Within ML-r2SCAN with HSE06 band edges, fluorine substituting for sulfur in O7S3Si2Y4 (space group I41/amd) (at the allowed chemical potentials that minimize its formation energy) (remark: further charges may be stable) is found to have a ΔH_f (E_F = E_VBM + E_g/2) of -0.1 eV. Chlorine substituting for oxygen in O7Sc2Si2 (space group C2/m) (at the allowed chemical potentials that minimize its formation energy) was studied in ML-r2SCAN with HSE06 band edges (remark: further charges may be stable), where its ΔH_f (E_F = E_VBM + E_g/2) equals 1.3 eV. F on S's site in Ag2HgSiS4 (space group Pmn21) (in the growth that favours it most) was studied in ML-r2SCAN with HSE06 band edges (remark: further charges may be stable), where its ΔH_f (E_F = E_VBM + E_g/2) equals 0.7 eV. Fluorine substituting for tellurium in AlAuTe2 (space group Ibam) (at the allowed chemical potentials that minimize its formation energy) was studied in ML-r2SCAN+rVV10 with HSE06 band edges (remark: further charges may be stable), where its ΔH_f (E_F = E_VBM + E_g/2) equals 2.2 eV. Within ML-r2SCAN+rVV10 with HSE06 band edges, carbon substituting for arsenic in As2Mg (space group I4122) (at the allowed chemical potentials that minimize its formation energy) (remark: further charges may be stable) is found to have a ΔH_f (E_F = E_VBM + E_g/2) of 3.3 eV. Zinc substituting for lithium in Ba2LiN4Re (space group P21/m) (at the allowed chemical potentials that minimize its formation energy) was studied in ML-r2SCAN with HSE06 band edges (remark: further charges may be stable), where its ΔH_f (E_F = E_VBM + E_g/2) equals -0.4 eV. A hydrogen interstitial in zinc blende MgTe was studied in an ML model of the study of a defect (r2SCAN+rVV10, against HSE06's band edges) (remark: further charges may be stable), where its mid-gap defect formation energy in the most favourable chemical-potential limit equals 2.0 eV. Within ML-r2SCAN with HSE06 band edges, Cs vacancy in CsNbB2O6 (space group Pmn21) (in the growth that favours it most) (remark: further charges may be stable) is found to have a ΔH_f (E_F = E_VBM + E_g/2) of 1.0 eV. Within ML-r2SCAN with HSE06 band edges, Mg on Cu's site in Cu2HgSnS4 (space group I-42m) (in the growth that favours it most) (remark: further charges may be stable) is found to have a ΔH_f (E_F = E_VBM + E_g/2) of 0.2 eV. Within ML-r2SCAN with HSE06 band edges, a native vanadium interstitial in As3Li2O16V3 (space group I-4m2) (at the allowed chemical potentials that minimize its formation energy) (remark: further charges may be stable) is found to have a ΔH_f (E_F = E_VBM + E_g/2) of 0.7 eV. A hydrogen interstitial in ordered Hf0.25Zr0.75O2 (space group P1) (at the allowed chemical potentials that minimize its formation energy) was studied in ML-r2SCAN with HSE06 band edges (remark: further charges may be stable), where its ΔH_f (E_F = E_VBM + E_g/2) equals 1.0 eV. Within ML-r2SCAN with HSE06 band edges, C on Sc's site in ScHf(CN2)2N (space group C2/m) (in the growth that favours it most) (remark: further charges may be stable) is found to have a ΔH_f (E_F = E_VBM + E_g/2) of 2.7 eV.